Estimated by a model fitted to DFT

Calculations on the Te_O-V_O complex in monoclinic HfO2 with ML-predicted HSE06 (remark: shallow levels aren't counted) yield a +4/+2 thermodynamic level (from VBM) of 1.52 eV.